Calculated results with some random noise added

At the approximate HSE06 level, a complex of an extra N atom between lattice sites and the C_Si substitutional defect at nearest-neighbour separation in 4H-SiC (remark: C_Si–N_i(0) can rearrange into a lower defect; C_Si–N_i can rearrange into a lower defect; N_i can rearrange into a lower defect) shows a pair binding energy for a Fermi level at mid-gap of 2.01 eV.